# Surrogate-model predictions for known or invented materials (not calculations)

With ML-HSE06, we obtain for BaSr4O5 [Cmcm] a predicted band gap E_g of 4.25 eV. Calculations on Cu migration by the interstitial mechanism in Cu3AsS4 [Pmn21] (charge: 1, path: the easiest) with ML-r2SCAN on a learned potential's paths yield a migration energy barrier of 0.16 eV. With ML-r²SCAN, we obtain for Li5ZrP3 [#15] a CBM effective mass of 0.67 mₑ. Calculations on Fe2AsP3 [I-4m2] with ML-HSE06 yield a predicted band gap E_g of 0.82 eV.